{"formula": "Na2Pt(IO3)6", "sg": "P3", "case": "interstitial Pt", "xc": "ML-r2SCAN with HSE06 band edges", "remark": "further charges may be stable", "trap level Et − Ev (0/+1) [eV]": 2.6}
{"formula": "Cd4TeSe3", "sg": "P-43m", "case": "Sb replacing Te", "xc": "ML-r2SCAN+rVV10 with HSE06 band edges", "remark": "further charges may be stable", "trap level Et − Ev (0/+1) [eV]": 0.2}
{"formula": "LiBaAs", "sg": "P-6m2", "case": "Cu replacing Li", "xc": "ML-r2SCAN+rVV10 with HSE06 band edges", "remark": "further charges may be stable", "trap level Et − Ev (0/+1) [eV]": 0.2}
{"formula": "Sr2MgC6O6N6", "sg": "R-3", "case": "Mg-on-Sr antisite", "xc": "ML-r2SCAN with HSE06 band edges", "remark": "further charges may be stable", "trap level Et − Ev (0/+1) [eV]": 0.9}
{"formula": "SrCaO2", "sg": "I4_1/amd", "case": "Cl replacing O", "xc": "ML-r2SCAN with HSE06 band edges", "remark": "further charges may be stable", "trap level Et − Ev (0/+1) [eV]": 5.0}
{"formula": "o-hafnium dioxide", "sg": "Pca2_1", "case": "Si replacing Hf", "xc": "ML-HSE06", "remark": "further charges may be stable", "trap level Et − Ev (0/+1) [eV]": 1.0}
{"formula": "KYCd2Se2S2", "sg": "P-1", "case": "K vacancy defect", "xc": "ML-DD-RSH-CAM", "remark": "further charges may be stable", "trap level Et − Ev (0/+1) [eV]": 0.4}
{"formula": "BaNiO3 (barium nickel trioxide)", "sg": "P6_3/mmc", "case": "La replacing Ba", "xc": "ML-r2SCAN with HSE06 band edges", "remark": "further charges may be stable", "trap level Et − Ev (0/+1) [eV]": 2.4}
{"formula": "Ca2MgP2", "sg": "Cmc2_1", "case": "P vacancy defect", "xc": "ML-r2SCAN with HSE06 band edges", "remark": "further charges may be stable", "trap level Et − Ev (0/+1) [eV]": 1.9}
{"formula": "sillenite bismuth silicon oxide", "case": "Cl replacing O", "xc": "ML-DD-RSH-CAM", "remark": "further charges may be stable", "trap level Et − Ev (0/+1) [eV]": 4.1}
{"formula": "ScAl7N8", "sg": "Cm", "case": "N-on-Al antisite", "xc": "ML-HSE06", "remark": "further charges may be stable", "trap level Et − Ev (0/+1) [eV]": 2.1}
{"formula": "AcFeO3", "sg": "R3c", "case": "O vacancy", "xc": "ML-HSE06", "remark": "further charges may be stable", "trap level Et − Ev (0/+1) [eV]": 2.8}
{"formula": "Sr4N2Te", "sg": "Cmcm", "case": "P replacing N", "xc": "ML-r2SCAN with HSE06 band edges", "remark": "further charges may be stable", "trap level Et − Ev (0/+1) [eV]": 0.4}
{"formula": "Tl3InP4", "sg": "P2", "case": "O replacing P", "xc": "ML-HSE06", "remark": "further charges may be stable", "trap level Et − Ev (0/+1) [eV]": 0.6}
{"formula": "HgCdO2", "sg": "R-3m", "case": "Tb replacing Cd", "xc": "ML-HSE06", "remark": "further charges may be stable; 4f levels left out", "trap level Et − Ev (0/+1) [eV]": 1.8}
{"formula": "Hf2RhIrAs2", "sg": "Pm", "case": "Si on As's site", "xc": "ML-r2SCAN with HSE06 band edges", "remark": "further charges may be stable", "trap level Et − Ev (0/+1) [eV]": 0.0}
{"formula": "Ba2OF2", "sg": "Ibam", "case": "F vacancy defect", "xc": "ML-HSE06", "remark": "further charges may be stable", "trap level Et − Ev (0/+1) [eV]": 3.1}
{"formula": "BaSn2O3", "sg": "C2/c", "case": "V on Sn's site", "xc": "ML-r2SCAN with HSE06 band edges", "remark": "further charges may be stable", "trap level Et − Ev (0/+1) [eV]": 0.8}
{"formula": "Ta2Ti2NbZnNiN9", "sg": "P2_12_12_1", "case": "interstitial Ni", "xc": "ML-r2SCAN with HSE06 band edges", "remark": "further charges may be stable", "trap level Et − Ev (0/+1) [eV]": 1.6}
{"formula": "Li3PO4 (trilithium phosphate)", "sg": "Pmn2_1", "case": "Mg replacing Li", "xc": "ML-HSE06", "remark": "further charges may be stable", "trap level Et − Ev (0/+1) [eV]": 7.4}
{"formula": "Sr4AlNbO8", "sg": "P2_1/c", "case": "W replacing Nb", "xc": "ML-r2SCAN with HSE06 band edges", "remark": "further charges may be stable", "trap level Et − Ev (0/+1) [eV]": 3.7}
{"formula": "ZnRh2Se4", "sg": "Fd-3m", "case": "Pd replacing Se", "xc": "ML-r2SCAN with HSE06 band edges", "remark": "further charges may be stable", "trap level Et − Ev (0/+1) [eV]": 0.5}
{"formula": "Li2ScIO6", "sg": "R3", "case": "F replacing O", "xc": "ML-r2SCAN with HSE06 band edges", "remark": "further charges may be stable", "trap level Et − Ev (0/+1) [eV]": 3.1}
{"formula": "Na2Ti2ZnPt3O12", "sg": "P1", "case": "interstitial Na", "xc": "ML-r2SCAN with HSE06 band edges", "remark": "further charges may be stable", "trap level Et − Ev (0/+1) [eV]": 2.4}
{"formula": "SrSe (strontium monoselenide)", "sg": "Fm-3m", "case": "Nd replacing Sr", "xc": "ML-r2SCAN+rVV10 with HSE06 band edges", "remark": "further charges may be stable; 4f levels left out", "trap level Et − Ev (0/+1) [eV]": 3.0}
{"formula": "HgBeTe2", "sg": "P3m1", "case": "Te-on-Hg antisite", "xc": "ML-r2SCAN+rVV10 with HSE06 band edges", "remark": "further charges may be stable", "trap level Et − Ev (0/+1) [eV]": 0.2}
{"formula": "CdZnS2", "sg": "Pna2_1", "case": "Ca replacing Zn", "xc": "ML-HSE06", "remark": "further charges may be stable", "trap level Et − Ev (0/+1) [eV]": 0.0}
{"formula": "C6H12O2", "sg": "P-1", "case": "C-on-H antisite", "xc": "ML-HSE06", "remark": "further charges may be stable", "trap level Et − Ev (0/+1) [eV]": 2.7}
{"formula": "MgZn4O5", "sg": "P3m1", "case": "interstitial H", "xc": "ML-HSE06", "remark": "further charges may be stable", "trap level Et − Ev (0/+1) [eV]": 2.7}
{"formula": "BaZnPF", "sg": "P-1", "case": "F vacancy defect", "xc": "ML-DD-RSH-CAM", "remark": "further charges may be stable", "trap level Et − Ev (0/+1) [eV]": 1.9}
{"formula": "TbBi2O4Br", "sg": "P4/mmm", "case": "Sn replacing Bi", "xc": "ML-HSE06", "remark": "further charges may be stable; 4f levels left out", "trap level Et − Ev (0/+1) [eV]": 1.2}
{"formula": "SrIn2O4 (strontium indium oxide)", "sg": "Fd-3m", "case": "interstitial In", "xc": "ML-DD-RSH-CAM", "remark": "further charges may be stable", "trap level Et − Ev (0/+1) [eV]": 4.7}